Ca2Si3O6(TeO3)2 (P1) (temperature: 300) was studied in ML-r2SCAN, where its direction-averaged phonon thermal conductivity of the isotopically pure crystal at 300 K from the Boltzmann transport equation with r2SCAN equals 2.15 W/(m K). Na3Pb2US6 (P-1) (at 300 K) was studied in ML-r2SCAN, where its lattice contribution to thermal conductivity in the isotopically pure limit equals 1.12 W/(m K). Within ML-r2SCAN, cubic LaBe$_{3}$N$_{3}$ (Pm$\bar{3}$n, no. 223) (300 K) is found to have a lattice contribution to thermal conductivity in the isotopically pure limit of 13.3 W/(m K). Within ML-r2SCAN, triclinic BP$_{7}$O$_{10}$N$_{6}$ (P1, no. 1) (300 K) is found to have a lattice contribution to thermal conductivity in the isotopically pure limit of 17.1 W/(m K). trigonal potassium scandium molybdate (P$\bar{3}$m1, no. 164) (300 K) was studied in ML-r2SCAN, where its lattice contribution to thermal conductivity in the isotopically pure limit equals 1.43 W/(m K). Within ML-r2SCAN, Ti3ZrO8 (P1) is found to have a direction-averaged phonon thermal conductivity of the isotopically pure crystal at 300 K from the Boltzmann transport equation with r2SCAN of 4.4 W/(m K). Within ML-r2SCAN, orthorhombic Hf$_{2}$Ti$_{3}$GeO$_{12}$ (Cmm2, no. 35) is found to have a direction-averaged phonon thermal conductivity of the isotopically pure crystal at 300 K from the Boltzmann transport equation with r2SCAN of 3.4 W/(m K). Within ML-r2SCAN+U, monoclinic SrNiSi$_{2}$O$_{6}$ (P2$_{1}$/c, no. 14) (300 K) is found to have a lattice contribution to thermal conductivity in the isotopically pure limit of 4.2 W/(m K).